Estimates, from a fitted model

For each compound: ML-estimated shear modulus [gigapascals]; ML-estimated Debye temperature [kelvin]
intermetallic NiCo2: 83 462
CuCdGaSe3 (copper cadmium gallium selenide): 22.8 224
BaBBiSe4: 13.1 160
MnCl2O8: 12.4 286
Ti2BS0.96O0.04 (P6_3/mmc, no. 194): 110 647
I2O3: 17.4 205
intermetallic Dy0.9La0.1: 22.1 169
Eu2MnSb2: 24.2 196
Zr2Lu2Fe2O9: 62 428
Cd2Si (cadmium silicide): 33.3 273
Zr0.98Ta0.02C0.94 (zirconium tantalum carbide): 169 700
Mo5O3: 98 427
CrNbS4 (chromium niobium sulfide) (P4_2/mnm, no. 136): 34.6 322
intermetallic HfMn6In6: 49.9 297
Sr0.99Eu0.01F2 (strontium europium fluoride): 34.5 376
intermetallic Pd0.9Ir0.1: 57 278
YIrSi4 (yttrium iridium silicide): 77 443
intermetallic Al3Ni4: 74 476
Al0.8Ru0.8Co5.52W0.88: 115 461
GeOSc: 57 432
BaFe2Sb0.9P1.1: 45.0 317
Yb5Si3 (ytterbium silicide): 33.5 227
Al0.98Sn0.02: 29.2 425
Mg0.18Be2.82Sb2 (magnesium beryllium antimonide): 34.9 336
Pr3SnC (praseodymium tin carbide): 46.1 269
Se9H6BrBa: 7.4 163
Ba2ZrGeO6 (Fm-3m, no. 225): 102 531
Bi0.97Sm1.03Te3: 21.4 173
SrKSb (strontium potassium antimonide): 14.9 201
V2GaN (vanadium gallium nitride): 98 511
Ge12H2O25: 48.1 459
Cd2PdO4 (cadmium palladium oxide): 45.7 330